At the ML-DD-RSH-CAM level, S substituting for P in ordered InAs0.5P0.5 (I-42d) (remark: further charges may be stable) shows a transition level ε(+/0) measured from the VBM of 0.96 eV.
According to ML-r2SCAN, a TiRu contact on Ge(111) has an interface energy of 1.07 J/m2.
At the ML-r2SCAN level, the (001) facet of tungsten iron phosphide (W4FeP) (I422) shows a surface energy per unit area of 2.68 J/m2.
According to ML-r2SCAN, NiAu2F8 (P21/c) (at 300 K) has an isotopically pure lattice thermal conductivity of 1.83 W/(m K).
According to ML-r2SCAN, the (11-1) surface of Ba2IrTaO6 (C2/m) has an IP of 3.06 eV.
According to ML-r2SCAN, Si-Al-O-N glass (cation ratio Si:Al = 53:47, N/(N+O) = 0.24) (remark: a learned potential made the glass) has a ΔE_form of -2.49 eV/atom.
According to ML-HSE06 + SOC, the junction between Ga0.5In0.5As and MgSe0.6875S0.3125 on a (001) InP substrate (remark: this method failed a lab check) has a valence band offset ΔEv (positive if lower in MgS0.3125Se0.6875) of 1.91 eV.
At the ML-r2SCAN level, the (110) surface of YCrB4 (Pbam) shows a surface energy per unit area of 2.88 J/m2.
At the ML-r²SCAN with HSE06 band edges level, a Pt3Ga contact on Ga2AsSb(001) (remark: this method failed a lab check) shows an n-type SBH of 0.24 eV.
According to ML-r²SCAN+U and HSE06, Ca2RhIO6 (P2_1/c) has an εs of 15.2.
At the ML-r²SCAN+rVV10 level, bilayer GeAs2S6 (remark: this method failed a lab check) shows a work of separation W_sep of 0.262 J/m2.
At the ML-r²SCAN+rVV10 level, Rb3Sc2PuS6 (C2/m) shows an effective mass of electrons of 12.4 m_0.
According to ML-r2SCAN, ordered Mg1.5Zn0.5Be2S3O (P3) has a K0 of 94 GPa.
According to an ML model of the study of adsorption in HSE06 (starting from r²SCAN's structures), the (0001) surface of UZr2CN2 (P-3m1) has a nitrogen adsorption energy calculated with the HSE06 hybrid functional of -2.03 eV.
At the ML-HSE06 + SOC level, the junction between Al0.5In0.5As and Al0.9375In0.0625Sb on a (001) InP substrate (remark: this method failed a lab check) shows a conduction band offset ΔEc (positive if lower in In0.5Al0.5As) of 0.36 eV.
At the ML-r²SCAN with HSE06 band edges level, a Nb3In contact on InGaP2(001) (remark: this method failed a lab check) shows an n-type SBH of 0.77 eV.
According to ML-r²SCAN+rVV10 with HSE06 band edges, Fm-3m Cu(111) on I4/mmm Ba4As2O(001) (remark: this method failed a lab check) has an n-type SBH of 0.14 eV.
At the ML-r²SCAN+rVV10 level, Ge–Sb–Te–Se glass (45 at.% Ge, 5 at.% Sb, 12 at.% Te and 38 at.% Se) (remark: a learned potential made the glass) shows an elastic modulus (E) of 28.9 GPa.
According to ML-r2SCAN, the BaYB6Ir5Rh5 (11-20) surface (R3m) has a work function φ of 3.88 eV.
At the ML-r²SCAN+rVV10 level, amorphous In73Ge15Ta12 oxide (remark: a learned potential made the glass) shows a ρ of 6.76 g cm⁻³.
At the ML-r²SCAN+rVV10 level, the (111) facet of Ti-Pt compound Ti3Pt (Pm-3n) shows a surface energy per unit area of 2.50 J/m2.
At the ML-r2SCAN level, the Hf4Mg2Ti2ZnB12Au3 (21-31) surface (R3m) shows a surface energy per unit area of 1.99 J/m2.
According to ML-r2SCAN, rhodium tantalum sulfide (Rh2Ta9S6) (P-62m) has a modulus of elasticity in shear of 58 GPa.
At the ML-r²SCAN+rVV10 level, bilayer CuI2 (remark: this method failed a lab check) shows a work of separation W_sep of 0.241 J/m2.
According to ML-r2SCAN, a CaSi contact on ZnTe(001) has an interface energy of -0.85 J/m2.
According to ML-r2SCAN, SrLa2Ga2TiO9 (P3c1) has a modulus of elasticity in shear of 95 GPa.
According to ML-r2SCAN, SrCuScS3 (Cmcm) (at 300 K) has an isotopically pure lattice thermal conductivity of 2.92 W/(m K).
At the ML-r²SCAN+U and HSE06 level, ScIn3Fe4B8O24 (R-3) shows an εs of 11.5.
According to ML-r2SCAN, Eu2CoB4H15 (P-1) has an effective mass of electrons of 2.14 m_0.
According to ML-PBEsol + SOC, the Sn-Nb-Ag compound SnNb3Ag6 (P6_322) has a resistivity ρ at 300 K of 36.2 μΩ-cm.
At the ML-r²SCAN+rVV10 with HSE06 band edges level, CsPbBr3(110) [Pm-3m] grown on SnSb2Te4(0001) [R-3m] shows a valence band offset ΔEv (positive if lower in SnSb2Te4) of -0.41 eV.
At the ML-r²SCAN+rVV10 level, Zn–Ge–Se glass (10 at.% Zn, 37 at.% Ge and 53 at.% Se) (remark: a learned potential made the glass) shows an elastic modulus (E) of 29.1 GPa.